Estimates, from a fitted model

# ML-estimated energy gap [eV]; ML-estimated formation enthalpy [eV/atom]; ML-estimated melting point [K]
Sr$_{3}$GeS$_{5}$ | 3.11, -1.8, 1613
Ba$_{0.85}$Sr$_{0.15}$FeO$_{2}$ | 1.58, -2.3, 1754
Sn0.21Ge0.79Se (Pnma) | 1.07, -0.32, 818
KZn2BI2O3 | 5.39, -1.8, 1049
Lu$_{0.51}$Dy$_{0.49}$VO$_{4}$ | 3.63, -3.2, 1998
Ca$_{12}$Si$_{17}$(B$_{4}$O$_{29}$)$_{2}$ (P$\bar{4}$, No. 81) | 7.68, -3.2, 1672
MnV$_{6}$Te$_{7}$O$_{31}$ | 1.84, -1.8, 980
MnCuS$_{2}$O$_{6}$ | 3.32, -1.4, 847
Sr$_{2}$S$_{7}$O$_{23}$ | 7.16, -1.8, 579
EuAl2ClO4 | 3.08, -3.3, 1856
ZnSiAgO3F (P-6m2) | 3.99, -2.2, 1248
Lu$_{0.8}$Eu$_{0.2}$PO$_{4}$ | 5.34, -3.3, 1902
NaHgIS | 2.66, -0.76, 776
SmBiSSeO | 0.58, -1.8, 1413
Ba(AuSe)$_{2}$ (I4$_{1}$/amd, No. 141) | 2.22, -0.9, 1273
K$_{0.4}$Rb$_{1.6}$Co$_{2}$O$_{3}$ | 1.95, -1.4, 1261
Sr$_{0.95}$Ba$_{0.05}$CdSiS$_{4}$ (Ama2, No. 40) | 3.63, -1.3, 1363
Ba$_{2}$KCu$_{3}$S$_{5}$ (C2/m, No. 12) | 0.57, -1.2, 1235
B$_{2}$RuO$_{5}$ (P2$_{1}$/c, No. 14) | 2.09, -2.1, 1440
Si0.01Ge0.99 | 0.72, -0.03, 1003
Zn$_{0.96}$In$_{0.04}$Te | 2.21, -0.59, 1427
BiS0.05Se0.95I | 1.33, -0.36, 816
Si0.8S0.2 | 1.16, -0.25, 1181
BaTe$_{0.96}$Se$_{0.04}$ | 3.21, -2.0, 1979
Rb$_{3}$AlTe$_{3}$ | 2.78, -1.1, 955
Sr$_{2.82}$Ba$_{0.18}$Se$_{3}$ClO$_{8}$ | 4.49, -2.1, 1226
K3SbBiBr9 (P-3m1) | 2.35, -1.2, 779
Cs2Ba3Se4 (Ibam) | 3.37, -2.0, 1453
Eu$_{2}$Sr$_{2}$O$_{5}$ | 3.51, -3.3, 2176
H4PdP2O8 | 2.86, -1.7, 683
Gd$_{2}$S$_{2.4}$Se$_{0.6}$ | 2.40, -2.3, 1949
TmAl(FeO$_{3}$)$_{2}$ (P6$_{3}$cm, No. 185) | 1.95, -2.7, 1840